Surrogate-model predictions for real and hypothetical materials (not simulated directly):

With ML-BEEF-vdW, on RPBE's structures, we obtain for the (001) surface of Ni3RuSb3 (P21) an adsorption energy of S by BEEF-vdW of -0.8 eV. With ML-r2SCAN, we obtain for a (104) slab of Mg$_6$O$_7$ (P-1) an adsorption energy of S by r2SCAN of 0.3 eV. With an ML model of the study of adsorption in HSE06+D4 (starting from r2SCAN's structures), we obtain for a (101) slab of V$_2$TaTi$_2$ (P1) an adsorption energy of H by HSE06+D4 of -1.3 eV. With ML-BEEF-vdW, on RPBE's structures, we obtain for a (112) slab of ZnIr$_6$Mn (P4/mmm) an adsorption energy of O by BEEF-vdW of 0.3 eV. Calculations on a (150) slab of Ru$_2$LiB$_2$ (Cmmm) with ML-BEEF-vdW, on RPBE's structures yield an adsorption energy of S by BEEF-vdW of -2.2 eV. With ML-RPBE, we obtain for a (001) slab of Rh$_2$Tc (Cmcm) an adsorption energy of H by RPBE of -0.5 eV. With ML-RPBE, we obtain for the (310) surface of Ti2FeSi5 (C222) an adsorption energy of N by RPBE of -1.0 eV. Calculations on a (100) slab of Al$_3$GaSr$_4$ (Pmm2) with ML-RPBE yield an adsorption energy of N by RPBE of -1.1 eV. Calculations on a (101) slab of IrNi$_6$Al$_{12}$Ho$_3$ (Pm) with ML-RPBE yield an adsorption energy of H by RPBE of -0.6 eV. Calculations on a (100) slab of Ir$_7$Ni$_3$ (Amm2) with an ML model of the study of adsorption in HSE06+D4 (starting from r2SCAN's structures) yield an adsorption energy of CO by HSE06+D4 of -2.4 eV. Calculations on a (110) slab of CuFeSi (P4/nmm) with an ML model of the study of adsorption in HSE06+D4 (starting from r2SCAN+rVV10's structures) yield an adsorption energy of O by HSE06+D4 of -0.4 eV. Calculations on a (010) slab of C$_6$H$_6$N$_2$O$_4$ (Pc) with an ML model of the study of adsorption in HSE06 (starting from r2SCAN+rVV10's structures) yield an adsorption energy of CO by HSE06 of -0.1 eV. With ML-RPBE, we obtain for a (0001) slab of SnTi$_2$Si (P6$_3$/mmc) an adsorption energy of C by RPBE of 1.0 eV. With ML-r2SCAN, we obtain for a (102) slab of GaIr$_2$ (Fmmm) an adsorption energy of H by r2SCAN of -0.7 eV. Calculations on the (10-14) surface of Ce2Co15Ge2 (R3m) with ML-RPBE yield an adsorption energy of S by RPBE of -2.6 eV. Calculations on the (0001) surface of BaMg3GeSi (R-3m) with an ML model of the study of adsorption in HSE06+D4 (starting from r2SCAN's structures) yield an adsorption energy of OH by HSE06+D4 of -1.0 eV.